hexagonal carbon(0001) on a cubic lead selenide (100) substrate
functional: ML-r2SCAN+rVV10
remark: this method failed a lab check
work of separation: 0.33 J/m²

cubic iridium(100) on top of tetragonal InGaSb₂(001) [zincblende (100)]
functional: ML-r2SCAN+rVV10 with HSE06 band edges
remark: this method failed a lab check
electron barrier: 0.13 eV